Estimated by a model fitted to DFT

* NiSi2 in Fm-3m, Pt substituting Si and migrating via a Si vacancy, fluorite-type: ML-r2SCAN hopping barrier for long-range diffusion 1.92 eV
* monoclinic HfO2, Nb_Hf-C_i pair: surrogate HSE06 pair binding energy at total charge -1 1.5 eV
* zinc-blende AlAs, Si on the Al site paired with a Al vacancy with charge -2: ML-predicted HSE06 hopping barrier for long-range diffusion 2.42 eV
* sapphire (Al2O3), La_Al-Cu_i complex: ML-predicted HSE06 (remark: shallow levels aren't counted) transition level above valence band (+2/+1) 2.81 eV
* β-Si3N4, Ta_Si substitution beside As on the N site: ML-estimated HSE06 binding energy (positive if they attract) (between neutral defects) 0.59 eV
* β-Ga2O3, Sr at a Ga site beside P on the Ga site: ML-predicted HSE06 complex binding energy for total charge -1 0.54 eV
* bulk 2H-MoS2, Sr-on-Mo substitution directly beside a single P atom replacing S: ML-predicted HSE06 energy lowering upon pairing, P_S(-1) + Sr_Mo(0) → P_S–Sr_Mo(-1) 0.73 eV
* InGaZnO4 in P2/m, substitutional Sn on the Zn site and a single Nb atom replacing Zn on neighbouring sites, an ordered alloy: ML-predicted HSE06 neutral binding energy 0 eV
* zircon-type HfSiO4, complex of Cl substituting for O and Lu in place of one Hf atom: ML-estimated HSE06 fixed-charge binding energy (q = +2) 0.79 eV
* 2H-WS2, interstitial Cr in the first coordination shell of a single Re atom replacing W: ML-HSE06 energy released by the reaction Re_W(+1) + Cr_i(+1) → Re_W–Cr_i(+2) -0.19 eV
* zinc-blende GaSb in F-43m, Zn_Ga substitution beside Y at a Ga site: ML-predicted HSE06 E_B (neutral) 0.01 eV
* wurtzite GaN, Be on Ga's site next to Sb on Ga's site: ML-HSE06 reaction energy gain for Be_Ga(-1) + Sb_Ga(+2) → Be_Ga–Sb_Ga(+1) 1 eV
* zinc-blende InP, As atom occupying an In site paired with a missing P atom: estimated HSE06 stabilization energy of the pair in As_In(+2) + v_P(+1) → As_In–v_P(+3) 0.14 eV
* tetragonal SrTiO3, K on Sr's site next to Mg on Sr's site: ML-predicted HSE06 binding energy (positive if they attract) (between neutral defects) -0.04 eV
* wurtzite ZnO, vacancy-assisted Sn on Zn sites (with V_Zn) carrying total charge -2: ML-r2SCAN kinetic barrier to long-range diffusion 1.29 eV
* wurtzite AlN in P63mc, first-neighbour pair formed by Ni at an interstitial site and Li substituting for Al: estimated HSE06 (remark: shallow levels aren't counted) (-1/-2) level measured from the valence band maximum 4.04 eV
* zircon, ZrSiO4, complex of C at a site normally held by O and N at a site normally held by O at nearest-neighbour separation: ML-predicted HSE06 (remark: shallow levels aren't counted) thermodynamic charge transition level (+5/+3) from the valence band 1.92 eV
* zinc-blende GaAs, nearest-neighbor pair of a Mn interstitial and a F_i interstitial: ML-predicted HSE06 (remark: shallow levels aren't counted) 0/-1 level relative to the VBM 1.23 eV
* ZrO2, interstitial Pd atom [+3], tetragonal: ML-HSE06 migration barrier 2.23 eV
* bixbyite Y2O3, missing oxygen atom paired with an extra, interstitial beryllium atom: estimated HSE06 association energy for v_O(0) + Be_i(+2) → v_O–Be_i(+2) 1.01 eV
* TiO2 in I41/amd, vacancy-assisted F on O sites (with V_O) in charge state +1, anatase: ML-r2SCAN energy barrier for diffusion (excluding formation) 2.29 eV
* h-BN in P63/mmc, vacancy on the B sublattice in the first coordination shell of a single Zn atom replacing B: ML-predicted HSE06 binding energy (positive if they attract) (Zn_B(+1) + v_B(0) → Zn_B–v_B(+1)) 3.31 eV
* silicon, one In atom in place of a host Si atom as a nearest neighbour of Mn at an interstitial site: ML-predicted HSE06 binding energy of the neutral pair 1.54 eV
* zinc-blende GaP in F-43m, Na_Ga substitution paired with a Be atom at an interstitial site: ML-estimated HSE06 (remark: shallow levels aren't counted) 0/-2 level relative to the VBM 2.21 eV
* Ge in Fd-3m, Co_i [+2], diamond-cubic: estimated HSE06 migration barrier 0.45 eV
* 4H-SiC, N at a site normally held by Si next to the Zr-on-Si substitution: estimated HSE06 binding energy for all-neutral constituents 0.72 eV
* bixbyite In2O3, As atom occupying an In site paired with a S atom occupying an O site: ML-HSE06 binding energy of the +2 complex 0.72 eV
* litharge-type SnO, interstitial Si with charge +2: ML-estimated HSE06 migration enthalpy 1.12 eV
* Si2N2O in Cmc21, Ca substituting for Si with substitutional N on the O site as its nearest neighbour: ML-estimated HSE06 neutral complex dissociation energy 1.57 eV
* zinc-blende ZnSe, complex of a single Ti atom replacing Zn and the Na-on-Zn substitution at nearest-neighbour separation: ML-HSE06 (remark: shallow levels aren't counted) (+1/0) level measured from the valence band maximum 1.37 eV
* cubic diamond (C), complex of a vacancy on the C site and a N_i interstitial: ML-HSE06 (remark: shallow levels aren't counted) ε(-1/-2) measured down from the conduction band edge 0.66 eV
* wurtzite BeO, C on Be's site next to interstitial Cl: ML-HSE06 binding energy for C_Be(-2) + Cl_i(-1) → C_Be–Cl_i(-3) 2.34 eV